{"formula": "AgBHg2S4", "sg": "Pmn21", "case": "H interstitial, growth conditions giving the lowest defect formation energy", "xc": "ML-r²SCAN with HSE06 band edges", "remark": "further charges may be stable", "formation energy with Fermi level in mid gap [eV]": 0.74}
{"formula": "junction between AlGaAs (81.25% Al) and In0.0625Al0.4375Ga0.5As0.5Sb0.5, strained to GaSb (001)", "xc": "ML-HSE06 with spin–orbit coupling", "remark": "this method failed a lab check", "electron barrier from the first layer into the second [eV]": 0.14}
{"formula": "Ca3In8LaPt8", "sg": "Pm", "xc": "ML-r²SCAN", "plasma frequency [eV]": 3.79}
{"formula": "junction between AlAsP (25% P) and ZnMgSe (81.25% Zn), strained to In0.3125Al0.6875As (001)", "xc": "ML-HSE06 with spin–orbit coupling", "remark": "this method failed a lab check", "electron barrier from the first layer into the second [eV]": 0.02}